These calculated values have been blurred a little, so none is exact

* hexagonal BN, O–vacancy pair moving on the N sublattice, 2+ charge state: approximate HSE06 (remark: The guest and the vacancy have formal charges of one sign, so they may repel, and be kept together only by the definition; At the highest saddle the closed shell isn't the lowest electronic state) migration barrier (within the (0 0 1) plane) 6.16 eV
* fluorite-type CaF2, Ga–vacancy pair moving on the Ca sublattice, 1- charge state: approximate HSE06 migration barrier (in all three dimensions) 1.78 eV